# A fitted model's guesses for real and hypothetical materials (not first-principles results)

orthorhombic MoSnLi2N4 in Pmn21
functional: ML-DFT (r2SCAN)
elastic modulus: 126 GPa

orthorhombic PtYPr in Pnma
functional: ML-DFT (r2SCAN)
elastic modulus: 53 GPa

tetragonal CsZr3 in I4/mmm
functional: ML-DFT (r2SCAN)
elastic modulus: 40.5 GPa

tetragonal WGd3O in P4/mbm
functional: ML-DFT (r2SCAN)
elastic modulus: 121 GPa